* O impurity in Ir at T = 550 K: ML-r2SCAN Gibbs energy of GB segregation -1.41 eV
* AlSi in contact with a-SiO2: ML-r2SCAN (remark: a learned potential made the glass; this method failed a lab check) EWF 3.93 eV
* In(101) on a BaO-ended BaTiO3(001) (cubic perovskite structure) substrate: ML-r2SCAN+rVV10 with HSE06 band edges Schottky barrier to the conduction band 0.76 eV
* KTl3F4 in Cmmm: ML-r2SCAN+rVV10 hole effective mass 0.77 m_0
* Pnma CsPbBr3(010) on I-42d CuInSe2(101): ML-r2SCAN+rVV10 with HSE06 band edges band offset VBM(film) − VBM(substrate) -0.47 eV
* P6/mmm AlB2(0001) on P2/c ScNbO4(11-1): ML-r2SCAN+rVV10 (remark: this method failed a lab check) work of separation 1.24 J/m²
* interface of CaSnO3 with Ba0.5Sr0.5TiO3 on a (001) LaIn0.5Lu0.5O3 substrate: an ML model of a dielectric-dependent hybrid + spin-orbit coupling (remark: this method failed a lab check) band offset CBM(second layer) − CBM(first layer) -0.21 eV
* Ta2C in P-3m1, neutral C vacancy, C-rich: ML-r2SCAN ΔE_f 3.27 eV
* ScGe3Te6 in P-1: ML-r2SCAN+rVV10 directionally averaged lattice thermal conductivity κ_l at 300 K for a monoisotopic composition (Peierls–Boltzmann equation, r2SCAN) 1.11 W/m-K
* BeGeP2 in I-42d, (001) surface: an ML model of the study of adsorption in HSE06 (starting from r2SCAN's structures) HSE06 adsorption energy of S -1.00 eV
* ordered Al0.5In0.5Ir2W2 in P21: ML-r2SCAN estimated electronic band gap 0.00 eV
* SrRu2O6 in P-31m: ML-r2SCAN hole effective mass 3.16 m_0